Estimated by a model fitted to DFT

hexagonal LaCu₂(10-11) on orthorhombic LaAsTe(001) | ML-predicted r²SCAN+rVV10 (remark: this method failed a lab check: work of separation) | work of separation 1.41 J/m²
tetragonal TiAl₃(001) on WC-type MoP(0001) | ML-predicted r²SCAN+rVV10 | work of separation 5.05 J/m²
Pm-3m SrTl(111) on P-6m2 WN(10-12) | ML-predicted r²SCAN+rVV10 | work of separation 2.38 J/m²
orthorhombic RuB₂(110) on cubic ScPt₃(110) | ML-predicted r²SCAN+rVV10 | work of separation 4.45 J/m²
half-Heusler LiAlGe(110) on orthorhombic Rh₂S₃(010) | ML-predicted r²SCAN+rVV10 | work of separation 1.9 J/m²
GaN(11−20) covered by Re(0001) | ML-predicted r²SCAN+rVV10 (remark: this method failed its lab check) | work of separation 2.54 J/m²
α-Ta(111) on hexagonal AlN(10-10) | ML-predicted r²SCAN+rVV10 (remark: this method failed a lab check: work of separation) | work of separation 2.66 J/m²
cubic TiIr₃(110) on orthorhombic V₂MoO₈(010) | ML-predicted r²SCAN+rVV10 (remark: this method failed a lab check: work of separation) | work of separation 2.77 J/m²
hexagonal Hf(0001) on tetragonal Pd₄S(100) | ML-predicted r²SCAN+rVV10 | work of separation 4.91 J/m²
C-type Lu₂O₃(100) on orthorhombic Si₂CN₄(100) | ML-predicted r²SCAN+rVV10 | work of separation 1.82 J/m²
Pmmn CuTe(001) on P63/mmc Sr(10-11) | ML-predicted r²SCAN+rVV10 | work of separation 1.61 J/m²
Fm-3m YSb(100) on Cmcm BaPd(111) | ML-predicted r²SCAN+rVV10 | work of separation 1.1 J/m²